{"compound": "RhCu3Ge8", "space_group": "P2/m, No. 10", "method": "ML-r2SCAN", "mean interband ε2 from 800 to 2500 nm": 44}
{"compound": "SrGeSn2", "space_group": "P21/m", "method": "ML-r2SCAN", "mean interband ε2 from 800 to 2500 nm": 25}
{"compound": "Sc2NaS3", "space_group": "P63/mmc, No. 194", "method": "ML-r2SCAN+rVV10", "mean interband ε2 from 800 to 2500 nm": 3}
{"compound": "Al12Ti", "space_group": "Im-3, No. 204", "method": "ML-r2SCAN", "mean interband ε2 from 800 to 2500 nm": 91}